Estimates, from a fitted model

# ML-estimated band gap [eV]; ML-estimated bulk modulus [GPa]; ML-estimated enthalpy of formation [eV/atom]; ML-estimated thermal conductivity [W m⁻¹ K⁻¹]; ML-estimated rigidity modulus [GPa]
HgCrGaSe2S2: 1.47, 46.4, -0.66, 0.84, 23
NaYb0.7As2In0.3O7: 3.58, 73, -2.08, 3.14, 37
HoLi3O3: 6.14, 98, -2.77, 3.52, 67
TiSeO5: 3.29, 59, -1.81, 3.21, 41
Ga0.52In0.48As0.35Sb0.65 (F-43m): 0.38, 59, -0.22, 5.2, 30
AlBi3TeO9: 3.01, 94, -1.63, 1.44, 49
CdMnTeO6: 2.42, 134, -1.49, 3.75, 54
CsFe2BiO5: 1.90, 65, -1.62, 2.30, 33
TeCl2 (Pnma): 2.42, 15.3, -0.51, 1.19, 8
Cs2SrSn2Se6: 2.08, 16.5, -1.14, 0.434, 10
GdAgTe2WO11: 3.10, 105, -1.80, 1.73, 42
Ta2CoS5 (Cmcm): 0.38, 65, -1.01, 3.88, 34
KHg0.25Zn0.75As: 0.75, 34.3, -0.51, 1.79, 22
Cs0.25Rb0.75LuS2: 3.89, 47.8, -2.09, 2.20, 30
BiZnP0.25As0.75O: 0.82, 56, -0.71, 1.80, 22
Hg0.8Mg0.2Te: 0.26, 40.2, -0.32, 0.92, 14
Ba0.9Sr0.1Mo2SeO9: 3.09, 46.9, -2.04, 1.44, 24
Y2MnCoSnO8: 1.66, 173, -2.64, 2.08, 77
Li2RbSb: 1.42, 17.7, -0.62, 2.34, 12
SnS0.09Se0.91: 0.87, 33.8, -0.45, 1.15, 19
Cu0.08Zn0.92CO3: 3.83, 119, -1.64, 3.41, 48
Zn3LiSn2S6: 2.15, 40.5, -0.82, 1.10, 23
Ba2FeBrO3: 2.33, 61, -2.57, 2.79, 28
Rb2In2SeS3: 2.96, 24.3, -1.13, 1.20, 12
Rb9Rh3ICl21: 1.92, 15.2, -1.56, 0.56, 7.6
TmVSe3: 0.53, 70, -1.45, 1.41, 34
In0.98Ga0.1As0.02P0.9: 1.32, 68, -0.34, 10.8, 33
Sn0.79Al0.21O2: 4.17, 217, -2.19, 23.0, 100
Ba0.4Pd0.6S: 1.19, 51, -1.20, 1.63, 19
Bi0.05Dy0.95CuS2: 2.08, 73, -1.52, 0.94, 34
Ba4Na2B4O11: 5.46, 67, -2.93, 1.67, 30
CsSiS3: 3.45, 12.9, -1.18, 1.03, 6.3